Machine-learning estimates, not calculations

Calculations on Sr(001)/rock salt-structured TaC(001) with ML-predicted r2SCAN+rVV10 (remark: this method has passed no lab check, and failed one on pairs that react) yield a reversible work per unit area to separate the interface into two free surfaces of 1.38 J/m².

With ML-predicted r2SCAN+rVV10, we obtain for a Fm-3m Pd(110)/Cmcm ScGe(001) stack a work per unit area to separate the interface into two free surfaces of 3.83 J/m².

With ML-predicted r2SCAN+rVV10, we obtain for a Pnma SrSnO<sub>3</sub>(010)/Pbca PdSe<sub>2</sub>(001) stack a work per unit area to separate the interface into two free surfaces of 0.67 J/m².

With ML-predicted r2SCAN+rVV10, we obtain for a Pm-3m YbPd(110)/Pnma P<sub>2</sub>O<sub>5</sub>(100) stack (remark: this method failed a lab check: work of separation) a work per unit area to separate the interface into two free surfaces of 0.97 J/m².

With ML-predicted r2SCAN+rVV10, we obtain for an I4<sub>1</sub>md NbP(001)/P6<sub>3</sub>/mmc Hf(10-11) stack a work per unit area to separate the interface into two free surfaces of 4.32 J/m².

Calculations on a P6<sub>3</sub>/mmc Ti(0001)/R-3m RbTbSe<sub>2</sub>(10-14) stack with ML-predicted r2SCAN+rVV10 (remark: this method failed a lab check: work of separation) yield a work per unit area to separate the interface into two free surfaces of 1.5 J/m².

With ML-predicted r2SCAN+rVV10, we obtain for an Im-3m Mo(110)/I-42d AgInSe<sub>2</sub>(101) stack (remark: this method failed a lab check: work of separation) a work per unit area to separate the interface into two free surfaces of 2.44 J/m².

With ML-predicted r2SCAN+rVV10, we obtain for a P4/mmm FePt(001)/Pnma LaGaO<sub>3</sub>(110) stack (remark: this method failed a lab check: work of separation) a work per unit area to separate the interface into two free surfaces of 1.55 J/m².

With ML-predicted r2SCAN+rVV10, we obtain for a Fd-3m ScNi<sub>2</sub>(100)/Fm-3m CaO(100) stack (remark: this method failed a lab check: work of separation) a work per unit area to separate the interface into two free surfaces of 1.99 J/m².

With ML-predicted r2SCAN+rVV10, we obtain for a Pm-3m LiTl(110)/Im-3m Fe(100) stack a work per unit area to separate the interface into two free surfaces of 2.59 J/m².

Calculations on F-43m InSb(110) on F-43m ScPtSb(100) with ML-predicted r2SCAN+rVV10 yield a work per unit area to separate the interface into two free surfaces of 1.14 J/m².

Calculations on a P4/mmm CoPt(101)/Fm-3m KCl(110) stack with ML-predicted r2SCAN+rVV10 (remark: this method failed a lab check: work of separation) yield a work per unit area to separate the interface into two free surfaces of 0.52 J/m².

Calculations on a Fm-3m K<sub>2</sub>PdCl<sub>6</sub>(111)/Cccm SrGa<sub>2</sub>Te<sub>4</sub>(010) stack with ML-predicted r2SCAN+rVV10 yield a work per unit area to separate the interface into two free surfaces of 0.51 J/m².

With ML-predicted r2SCAN+rVV10, we obtain for BaSnF₆(011̄2) deposited on SrTe(100) a work per unit area to separate the interface into two free surfaces of 0.6 J/m².

With ML-predicted r2SCAN+rVV10, we obtain for a P6<sub>3</sub>/mmc Re(0001)/C2/m Al<sub>2</sub>O<sub>3</sub>(100) stack (remark: this method failed a lab check: work of separation) a work per unit area to separate the interface into two free surfaces of 0.86 J/m².

Calculations on a P6<sub>3</sub>/mmc V<sub>2</sub>AlC(0001)/Pm-3m ScPd<sub>3</sub>(111) stack with ML-predicted r2SCAN+rVV10 yield a work per unit area to separate the interface into two free surfaces of 4.7 J/m².